# ML estimates for real and hypothetical materials (not simulated directly)

ML-r2SCAN+rVV10 run on monoclinic AsH4O2Sb(10-1) [P2_1/c], from the bulk band edges finished: ionization potential = 5.46 eV